crystal & method & remark & result \\
\hline
ZnS0.875Te0.125/GaAs on AlAs(001) & ML-HSE06 with spin–orbit coupling & this method failed a lab check & valence band offset of ZnS$_{0.875}$Te$_{0.125}$ with respect to GaAs -0.88 eV \\
CdTe$_{0.6875}$Se$_{0.3125}$/Ga$_{0.375}$Al$_{0.625}$Sb heterojunction, pseudomorphic on InP(001) & ML-HSE06 with spin–orbit coupling & this method failed a lab check & valence band offset of CdSe$_{0.3125}$Te$_{0.6875}$ with respect to Al$_{0.625}$Ga$_{0.375}$Sb -0.61 eV \\
Al$_{0.25}$In$_{0.75}$P/AlSb$_{0.875}$As$_{0.125}$ heterojunction, pseudomorphic on InP(001) & ML-HSE06 with spin–orbit coupling & this method failed a lab check & valence band offset of In$_{0.75}$Al$_{0.25}$P with respect to AlAs$_{0.125}$Sb$_{0.875}$ -0.87 eV \\
InSb$_{0.4375}$P$_{0.5625}$/Mg$_{0.75}$Cd$_{0.25}$Te heterojunction, pseudomorphic on In$_{0.6875}$Al$_{0.3125}$Sb(110) & ML-HSE06 with spin–orbit coupling & this method failed a lab check & valence band offset of InP$_{0.5625}$Sb$_{0.4375}$ with respect to Cd$_{0.25}$Mg$_{0.75}$Te 0.93 eV \\
GaSb$_{0.625}$As$_{0.375}$/In$_{0.0625}$Al$_{0.625}$Ga$_{0.3125}$As$_{0.8125}$Sb$_{0.1875}$ heterojunction, pseudomorphic on GaAs(001) & ML-HSE06 with spin–orbit coupling & this method failed a lab check & valence band offset of GaAs$_{0.375}$Sb$_{0.625}$ with respect to In$_{0.0625}$Al$_{0.625}$Ga$_{0.3125}$As$_{0.8125}$Sb$_{0.1875}$ 0.80 eV \\
Hg0.5625Mg0.4375S0.5625Te0.4375/In0.6875Ga0.3125As on InP(110) & ML-HSE06 with spin–orbit coupling & this method failed a lab check & valence band offset of Hg$_{0.5625}$Mg$_{0.4375}$S$_{0.5625}$Te$_{0.4375}$ with respect to In$_{0.6875}$Ga$_{0.3125}$As -0.37 eV \\
In0.5Ga0.5P/In0.875Ga0.125As on In0.75Al0.25As(001) & ML-HSE06 with spin–orbit coupling & this method failed a lab check & valence band offset of In$_{0.5}$Ga$_{0.5}$P with respect to In$_{0.875}$Ga$_{0.125}$As -0.19 eV \\
InP/Hg$_{0.1875}$Cd$_{0.8125}$S$_{0.8125}$Te$_{0.1875}$ heterojunction, pseudomorphic on InP(001) & ML-HSE06 with spin–orbit coupling & this method failed a lab check & valence band offset of InP with respect to Hg$_{0.1875}$Cd$_{0.8125}$S$_{0.8125}$Te$_{0.1875}$ 0.20 eV \\
AlSb$_{0.375}$As$_{0.625}$/In$_{0.5625}$Al$_{0.25}$Ga$_{0.1875}$P heterojunction, pseudomorphic on InAs$_{0.5}$P$_{0.5}$(001) & ML-HSE06 with spin–orbit coupling & this method failed a lab check & valence band offset of AlAs$_{0.625}$Sb$_{0.375}$ with respect to In$_{0.5625}$Al$_{0.25}$Ga$_{0.1875}$P 0.30 eV \\
Ga$_{0.125}$In$_{0.875}$Sb/Al$_{0.1875}$In$_{0.8125}$P heterojunction, pseudomorphic on GaSb(110) & ML-HSE06 with spin–orbit coupling & this method failed a lab check & valence band offset of In$_{0.875}$Ga$_{0.125}$Sb with respect to In$_{0.8125}$Al$_{0.1875}$P 1.19 eV \\
Ga$_{0.6875}$In$_{0.3125}$As/Al$_{0.625}$Ga$_{0.375}$As$_{0.625}$Sb$_{0.375}$ heterojunction, pseudomorphic on GaSb(110) & ML-HSE06 with spin–orbit coupling & this method failed a lab check & valence band offset of In$_{0.3125}$Ga$_{0.6875}$As with respect to Al$_{0.625}$Ga$_{0.375}$As$_{0.625}$Sb$_{0.375}$ 0.03 eV \\
In0.5625Al0.4375P/Al0.9375Ga0.0625As on Ge(110) & ML-HSE06 with spin–orbit coupling & this method failed a lab check & valence band offset of In$_{0.5625}$Al$_{0.4375}$P with respect to Al$_{0.9375}$Ga$_{0.0625}$As -0.17 eV \\
Mg$_{0.5625}$Zn$_{0.4375}$Se/In$_{0.75}$Ga$_{0.25}$As$_{0.1875}$P$_{0.8125}$ heterojunction, pseudomorphic on InP(110) & ML-HSE06 with spin–orbit coupling & this method failed a lab check & valence band offset of Zn$_{0.4375}$Mg$_{0.5625}$Se with respect to In$_{0.75}$Ga$_{0.25}$As$_{0.1875}$P$_{0.8125}$ -1.10 eV \\
Mg$_{0.8125}$Cd$_{0.1875}$Se/In$_{0.4375}$Al$_{0.1875}$Ga$_{0.375}$P heterojunction, pseudomorphic on InP(001) & ML-HSE06 with spin–orbit coupling & this method failed a lab check & valence band offset of Cd$_{0.1875}$Mg$_{0.8125}$Se with respect to In$_{0.4375}$Al$_{0.1875}$Ga$_{0.375}$P -1.17 eV \\
Ga$_{0.6875}$In$_{0.3125}$As/GaP$_{0.0625}$As$_{0.9375}$ heterojunction, pseudomorphic on GaSb(001) & ML-HSE06 with spin–orbit coupling & this method failed a lab check & valence band offset of In$_{0.3125}$Ga$_{0.6875}$As with respect to GaAs$_{0.9375}$P$_{0.0625}$ -0.08 eV \\
Ga$_{0.625}$In$_{0.375}$N/Ga$_{0.8125}$Al$_{0.1875}$N heterojunction, pseudomorphic on ZnO(0001) & ML-HSE06 with spin–orbit coupling & this method failed a lab check & valence band offset of In$_{0.375}$Ga$_{0.625}$N with respect to Al$_{0.1875}$Ga$_{0.8125}$N 0.42 eV \\
ZnSe/Si$_{0.5}$Ge$_{0.40625}$Sn$_{0.09375}$ heterojunction, pseudomorphic on CdTe(001) & ML-HSE06 with spin–orbit coupling & this method failed a lab check & valence band offset of ZnSe with respect to Si$_{0.5}$Ge$_{0.40625}$Sn$_{0.09375}$ -1.00 eV \\
InAs/Al$_{0.625}$In$_{0.375}$As heterojunction, pseudomorphic on InP(001) & ML-HSE06 with spin–orbit coupling & this method failed a lab check & valence band offset of InAs with respect to In$_{0.375}$Al$_{0.625}$As 0.42 eV \\
Zn$_{0.8125}$Mg$_{0.1875}$S$_{0.0625}$Se$_{0.9375}$/In$_{0.3125}$Al$_{0.6875}$As$_{0.9375}$P$_{0.0625}$ heterojunction, pseudomorphic on Ge$_{0.9}$Sn$_{0.1}$(001) & ML-HSE06 with spin–orbit coupling & this method failed a lab check & valence band offset of Zn$_{0.8125}$Mg$_{0.1875}$S$_{0.0625}$Se$_{0.9375}$ with respect to In$_{0.3125}$Al$_{0.6875}$As$_{0.9375}$P$_{0.0625}$ -0.75 eV \\
AlAs0.6875P0.3125/Al0.5Ga0.5As0.625P0.375 on GaAs(001) & ML-HSE06 with spin–orbit coupling & this method failed a lab check & valence band offset of AlAs$_{0.6875}$P$_{0.3125}$ with respect to Al$_{0.5}$Ga$_{0.5}$As$_{0.625}$P$_{0.375}$ -0.28 eV \\
InP$_{0.0625}$As$_{0.9375}$/In$_{0.375}$Ga$_{0.625}$As$_{0.75}$Sb$_{0.25}$ heterojunction, pseudomorphic on InP(110) & ML-HSE06 with spin–orbit coupling & this method failed a lab check & valence band offset of InAs$_{0.9375}$P$_{0.0625}$ with respect to In$_{0.375}$Ga$_{0.625}$As$_{0.75}$Sb$_{0.25}$ -0.14 eV \\
In$_{0.8125}$Ga$_{0.1875}$As$_{0.8125}$Sb$_{0.1875}$/In$_{0.3125}$Al$_{0.6875}$As$_{0.875}$P$_{0.125}$ heterojunction, pseudomorphic on InAs$_{0.4375}$P$_{0.5625}$(110) & ML-HSE06 with spin–orbit coupling & this method failed a lab check & valence band offset of In$_{0.8125}$Ga$_{0.1875}$As$_{0.8125}$Sb$_{0.1875}$ with respect to In$_{0.3125}$Al$_{0.6875}$As$_{0.875}$P$_{0.125}$ 0.53 eV \\
In0.25Ga0.75As/Al0.25Ga0.75As on GaAs(001) & ML-HSE06 with spin–orbit coupling & this method failed a lab check & valence band offset of In$_{0.25}$Ga$_{0.75}$As with respect to Al$_{0.25}$Ga$_{0.75}$As 0.25 eV \\
Zn$_{0.4375}$Hg$_{0.5625}$S/GaAs heterojunction, pseudomorphic on GaAs(001) & ML-HSE06 with spin–orbit coupling & this method failed a lab check & valence band offset of Hg$_{0.5625}$Zn$_{0.4375}$S with respect to GaAs -0.90 eV \\
Zn$_{0.375}$Mg$_{0.625}$Se$_{0.375}$Te$_{0.625}$/Al$_{0.875}$In$_{0.125}$As heterojunction, pseudomorphic on GaAs(001) & ML-HSE06 with spin–orbit coupling & this method failed a lab check & valence band offset of Zn$_{0.375}$Mg$_{0.625}$Se$_{0.375}$Te$_{0.625}$ with respect to In$_{0.125}$Al$_{0.875}$As 0.02 eV \\
AlSb/In$_{0.125}$Al$_{0.875}$As$_{0.5625}$Sb$_{0.4375}$ heterojunction, pseudomorphic on In$_{0.25}$Ga$_{0.75}$As(110) & ML-HSE06 with spin–orbit coupling & this method failed a lab check & valence band offset of AlSb with respect to In$_{0.125}$Al$_{0.875}$As$_{0.5625}$Sb$_{0.4375}$ 0.48 eV \\
AlAs/In$_{0.1875}$Ga$_{0.8125}$As$_{0.3125}$P$_{0.6875}$ heterojunction, pseudomorphic on In$_{0.125}$Ga$_{0.875}$P(001) & ML-HSE06 with spin–orbit coupling & this method failed a lab check & valence band offset of AlAs with respect to In$_{0.1875}$Ga$_{0.8125}$As$_{0.3125}$P$_{0.6875}$ -0.22 eV \\
Al$_{0.75}$Ga$_{0.25}$P/Mg$_{0.875}$Hg$_{0.125}$O heterojunction, pseudomorphic on GaN(0001) & ML-HSE06 with spin–orbit coupling & this method failed a lab check & valence band offset of Ga$_{0.25}$Al$_{0.75}$P with respect to Hg$_{0.125}$Mg$_{0.875}$O 0.90 eV \\
In0.625Al0.1875Ga0.1875As/AlAs0.3125P0.625Sb0.0625 on InP(001) & ML-HSE06 with spin–orbit coupling & this method failed a lab check & valence band offset of In$_{0.625}$Al$_{0.1875}$Ga$_{0.1875}$As with respect to AlAs$_{0.3125}$P$_{0.625}$Sb$_{0.0625}$ 0.28 eV \\
Al$_{0.75}$In$_{0.25}$As/In$_{0.375}$Ga$_{0.625}$P$_{0.9375}$Sb$_{0.0625}$ heterojunction, pseudomorphic on GaAs(001) & ML-HSE06 with spin–orbit coupling & this method failed a lab check & valence band offset of In$_{0.25}$Al$_{0.75}$As with respect to In$_{0.375}$Ga$_{0.625}$P$_{0.9375}$Sb$_{0.0625}$ -0.05 eV \\
Al$_{0.25}$Ga$_{0.75}$As$_{0.8125}$P$_{0.1875}$/Zn$_{0.625}$Hg$_{0.375}$S heterojunction, pseudomorphic on GaAs(110) & ML-HSE06 with spin–orbit coupling & this method failed a lab check & valence band offset of Al$_{0.25}$Ga$_{0.75}$As$_{0.8125}$P$_{0.1875}$ with respect to Hg$_{0.375}$Zn$_{0.625}$S 0.92 eV \\
Mg$_{0.3125}$Hg$_{0.6875}$S/Al$_{0.25}$In$_{0.75}$As heterojunction, pseudomorphic on Zn$_{0.25}$Cd$_{0.75}$Se(001) & ML-HSE06 with spin–orbit coupling & this method failed a lab check & valence band offset of Hg$_{0.6875}$Mg$_{0.3125}$S with respect to In$_{0.75}$Al$_{0.25}$As -0.77 eV \\